# Approximate values from a learned model for known or invented materials

Crystal, Space group, Functional, Reflectance dip wavelength [nm]
lanthanum strontium gold silicide (LaSrAu2Si2), "P4mm, No. 99", ML-r²SCAN+rVV10, 497
Sc4SbTe3, "Pm-3m, No. 221", ML-r²SCAN+rVV10, 622
Ca3Zn2Al9 intermetallic, "Immm, No. 71", ML-r²SCAN, 699
La4MgZn2, R-3m, ML-r²SCAN, 612
hafnium nickel germanide (HfNiGe11), "C2/m, No. 12", ML-r²SCAN, 481
Ca2Y10Si5Sb5Pt4, P4/nmm, ML-r²SCAN, 559
Ta2Mn3Fe5Pd intermetallic, "P4/nmm, No. 129", ML-r²SCAN, 468
Hf4Al4Fe3NiO4, "C2/m, No. 12", ML-r²SCAN, 530
CoB2Pd9, R-3, ML-r²SCAN, 473
Sc5Ni11Ge4Pt6, "P-43m, No. 215", ML-r²SCAN, 470
Mg5Zn2Ga5Mo8 intermetallic, "Cmc2_1, No. 36", ML-r²SCAN, 503
ordered Y2Mg0.5Hg2.5Fe, "P2/m, No. 10", ML-r²SCAN, 501